We used a machine-learned model to estimate what the named method would give for every value below; these are not calculations or measurements. Some random noise has been added.

For the Ag/Ge(111) heterointerface hosting S at a site normally held by Ge (remark: an idealized interface), the bulk-to-interface transfer energy (dopant energy at the best interface site minus that in the semiconductor) expected from estimated r2SCAN is -2.1 eV.
If you need the best-site segregation energy for an interstitial Na atom at the junction of Rh2Si (Co2Si type) and Si(110) (remark: an idealized interface), estimated r2SCAN gives -1.5 eV.
Q: What is the estimated r2SCAN minimum segregation energy (interface minus semiconductor interior, at the most favourable site) for the Na_i defect located at the Ge(001)/amorphous SiO2 boundary (remark: an idealized interface; a learned potential made the glass)? A: about -4.0 eV.
Note on Se substituting for Si sitting between the Ca film and the SiGe(001) surface (remark: an idealized interface): minimum segregation energy (interface minus semiconductor interior, at the most favourable site) with estimated r2SCAN is -3.0 eV.
In this work, the segregation energy (best interface site versus semiconductor bulk, negative values favour pile-up) for the Pd interstitial placed at the TaB2-on-Si(110) interface (remark: an idealized interface) at the estimated r2SCAN level is about -2.06 eV.
Next is the Ga-on-Ge substitution placed at the LaS-on-Ge(001) interface (remark: an idealized interface), where estimated r2SCAN puts the minimum segregation energy (interface minus semiconductor interior, at the most favourable site) at 0.1 eV.
For the Zr interstitial at the interface that SiGe(110) forms with Hf4CuSi4 (remark: an idealized interface), the interfacial segregation energy (energy at the preferred interface site, taking the semiconductor interior as zero) at the estimated r2SCAN level of theory is -4.04 eV.
For substitutional As located at the Ge(001)/La boundary (remark: an idealized interface), the segregation energy (final minus initial energy as the dopant leaves the semiconductor interior for the best interface site) expected from estimated r2SCAN is about -3.1 eV.
The bulk-to-interface transfer energy (dopant energy at the best interface site minus that in the semiconductor) for the C interstitial where Mg (hcp) meets Si(111) (remark: an idealized interface), according to estimated r2SCAN, is -1.7 eV.
The estimated r2SCAN result for the segregation energy (minimum dopant energy over interface sites minus its energy within the semiconductor) of the AuCu3/Si(001) interface with B at a site normally held by Si (remark: an idealized interface) is -0.7 eV.
The estimated r2SCAN bulk-to-interface transfer energy (dopant energy at the best interface site minus that in the semiconductor) for the RhGa/Si(001) heterointerface hosting one P atom in place of a host Si atom (remark: an idealized interface) is about -0.7 eV.
The entry for the Ta interstitial at an interface site in the HfH2 (relaxed from COD 2310961)/Si(001) stack (remark: an idealized interface) records the estimated r2SCAN interface segregation energy as -1.52 eV.
For reference, the estimated r2SCAN bulk-to-interface segregation energy for the CaGe2/Si(111) interface with one Bi atom in place of a host Si atom (remark: an idealized interface) is about -1.2 eV.
The estimated r2SCAN result for the dopant segregation energy of a single Ti interstitial where amorphous Zr0.6Tm0.4O1.54N0.17 meets Si(001) (remark: an idealized interface; a learned potential made the glass) is -7.6 eV.
Estimated interfacial dopant segregation energy for substitutional N where Ni3Si meets Ge(111) (remark: an idealized interface) (estimated r2SCAN): -1.65 eV.
For the dopant segregation energy (best interface site relative to the semiconductor interior, negative if the interface is preferred) of one Sb atom in place of a host Ge atom at the interface between Fe and Ge(110) (remark: an idealized interface), estimated r2SCAN yields -1.3 eV.
Estimated r2SCAN interfacial segregation energy for a substitutional Se atom at the buried interface of Zr6FeAl2 (relaxed from COD 8104156)-covered Si(001) (remark: an idealized interface): -3.76 eV.
